Output of a DFT surrogate for possibly hypothetical materials (not calculations)

| Compound | Symmetry | Theory | Result |
|---|---|---|---|
| Ag4MgRhGa2 | R-3m | ML-r²SCAN | plasma frequency 6.31 eV |
| Ag₇Zn₃Al₂ | P1̄ | ML-r²SCAN | plasma frequency 6.69 eV |
| ZrNiZnIn | F4̄3m | ML-r²SCAN | plasma frequency 4.86 eV |
| Ca₃Sc₂In₇Rh₁₀ | C2/m | ML-r²SCAN | plasma frequency 3.12 eV |
| Rh₂Al₃In₅ | P4̄m2 | ML-r²SCAN | plasma frequency 4.60 eV |
| Ag₃IrF₈ | C2 | ML-r²SCAN | plasma frequency 0.36 eV |
| ScHf₂P | Cmcm | ML-r²SCAN | plasma frequency 2.79 eV |
| Sr₈Sc | C2/m | ML-r²SCAN | plasma frequency 1.69 eV |
| Sr₂CaSn₂N₂ | P2₁/m | ML-r²SCAN | plasma energy in r2SCAN 2.78 eV |
| Y₃Al₅ | Cmcm | ML-r²SCAN | plasma frequency 2.83 eV |
| Fe₈Co₂Ge | C2/m | ML-r²SCAN | plasma frequency 4.82 eV |
| F₃CdGa₅ | P6₃/mcm | ML-r2SCAN+rVV10 | plasma frequency 4.50 eV |